Estimates from a network trained on simulations for materials that may not exist (not first-principles results)

Q: What does ML-r²SCAN+rVV10 give for amorphous Te52Hf48 oxide (remark: a learned potential made the glass)?
A: The formation energy is -2.32 eV atom⁻¹.

Q: What does ML-r²SCAN+rVV10 give for In$_{2}$O$_{3}$-SnO$_{2}$-SiO$_{2}$ glass (molar ratio 39.9:43.4:16.8) (remark: a learned potential made the glass)?
A: The formation energy is -1.92 eV atom⁻¹.

Task: estimate the ML-r²SCAN+rVV10 result for amorphous Sb68Ga15Al13Sn4 oxide (remark: a learned potential made the glass).
Answer: formation energy -1.73 eV atom⁻¹

Task: estimate the ML-r²SCAN+rVV10 result for amorphous Al82Y18 oxynitride with 62% N (remark: a learned potential made the glass).
Answer: formation energy -2.12 eV atom⁻¹

Q: What does ML-r²SCAN+rVV10 give for CaO-Sc$_{2}$O$_{3}$-WO$_{3}$-Al$_{2}$O$_{3}$ glass (molar ratio 57.5:16.2:22.8:3.6) (remark: a learned potential made the glass)?
A: The formation energy is -3.16 eV atom⁻¹.

Q: What does ML-r²SCAN+rVV10 give for S$_{45}$As$_{29}$Sn$_{26}$ glass (remark: a learned potential made the glass)?
A: The formation energy is -0.17 eV atom⁻¹.

Q: What does ML-r²SCAN+rVV10 give for Si$_{0.74}$B$_{0.26}$O$_{1.31}$N$_{0.37}$ glass (remark: a learned potential made the glass)?
A: The formation energy is -2.38 eV atom⁻¹.

Q: What does ML-r²SCAN+rVV10 give for amorphous Co67Al26P7 oxide (remark: a learned potential made the glass)?
A: The formation energy is -2.20 eV atom⁻¹.

Task: estimate the ML-r²SCAN+rVV10 result for Si$_{0.44}$Sc$_{0.43}$Ta$_{0.13}$O$_{0.74}$N$_{0.74}$ glass (remark: a learned potential made the glass).
Answer: formation energy -2.36 eV atom⁻¹

Q: What does ML-r²SCAN+rVV10 give for amorphous Si64Ba17P15Mg4 oxide (remark: a learned potential made the glass)?
A: The formation energy is -2.97 eV atom⁻¹.

Task: estimate the ML-r²SCAN+rVV10 result for ZnO-WO$_{3}$-SiO$_{2}$ glass (molar ratio 69:19:12) (remark: a learned potential made the glass).
Answer: formation energy -1.99 eV atom⁻¹

Q: What does ML-r²SCAN+rVV10 give for Te$_{53}$Sb$_{22}$Ge$_{19}$Fe$_{6}$ glass (remark: a learned potential made the glass)?
A: The formation energy is 0.02 eV atom⁻¹.

Q: What does ML-r²SCAN+rVV10 give for amorphous Y45C38P17 oxide (remark: a learned potential made the glass)?
A: The formation energy is -3.06 eV atom⁻¹.

Task: estimate the ML-r²SCAN+rVV10 result for amorphous Ba86Zr14 oxide (remark: a learned potential made the glass).
Answer: formation energy -3.01 eV atom⁻¹

Q: What does ML-r²SCAN+rVV10 give for B$_{0.16}$C$_{0.43}$H$_{0.41}$ glass (density 2.213 g/cm³) (remark: a learned potential made the glass)?
A: The formation energy is 0.25 eV atom⁻¹.

Task: estimate the ML-r²SCAN result for Fe$_{51}$B$_{34}$Ti$_{15}$ glass (remark: a learned potential made the glass).
Answer: formation energy -0.15 eV atom⁻¹

Q: What does ML-r²SCAN+rVV10 give for amorphous Si61B39 oxynitride with 6% N (remark: a learned potential made the glass)?
A: The formation energy is -2.68 eV atom⁻¹.

Q: What does ML-r²SCAN+rVV10 give for amorphous Sc40N25Bi25Si10 oxide (remark: a learned potential made the glass)?
A: The formation energy is -2.55 eV atom⁻¹.

Task: estimate the ML-r²SCAN+rVV10 result for amorphous Hf60Y33Nb7 oxide (remark: a learned potential made the glass).
Answer: formation energy -3.73 eV atom⁻¹

Q: What does ML-r²SCAN+rVV10 give for Si$_{53}$Mn$_{25}$N$_{22}$ glass (density 2.588 g/cm³) (remark: a learned potential made the glass)?
A: The formation energy is -0.31 eV atom⁻¹.

Task: estimate the ML-r²SCAN+rVV10 result for SiO$_{2}$-B$_{2}$O$_{3}$-P$_{2}$O$_{5}$-GeO$_{2}$ glass (molar ratio 73.9:13.9:7.3:4.8) (remark: a learned potential made the glass).
Answer: formation energy -2.73 eV atom⁻¹

Task: estimate the ML-r²SCAN+rVV10 result for La$_{0.65}$Si$_{0.35}$O$_{0.72}$N$_{0.64}$ glass (remark: a learned potential made the glass).
Answer: formation energy -2.55 eV atom⁻¹

Task: estimate the ML-r²SCAN+rVV10 result for SiO$_{2}$-Li$_{2}$O-Y$_{2}$O$_{3}$ glass (molar ratio 82.4:9.4:8.2) (remark: a learned potential made the glass).
Answer: formation energy -3.05 eV atom⁻¹

Task: estimate the ML-r²SCAN+rVV10 result for amorphous Al60Zr40 oxynitride with 45% N (remark: a learned potential made the glass).
Answer: formation energy -2.47 eV atom⁻¹